Surrogate-model predictions

1. monoclinic HfO$_2$ (space group P2$_1$/c), Ti-Fe pair (Ti$_\text{Hf}$–Fe$_\text{Hf}$): ML-estimated HSE06 binding energy (positive if they attract) (between neutral defects) 0.11 eV
2. 4H-SiC, Cu-Ti pair (Cu$_\text{i}$–Ti$_\text{Si}$): ML-predicted HSE06 binding energy (positive if they attract) (Ti_Si(0) + Cu_i(+1) → Ti_Si–Cu_i(+1)) 0.6 eV
3. GaN (gallium nitride), Be-Be pair (Be$_\text{i}$–Be$_\text{i}$): estimated HSE06 binding energy (positive if they attract) (Fermi level at the valence band's top) -1.53 eV
4. baddeleyite (ZrO$_2$), Fe-Ba pair (Fe$_\text{i}$–Ba$_\text{Zr}$): ML-predicted HSE06 binding energy (positive if they attract) (between neutral defects) 4.09 eV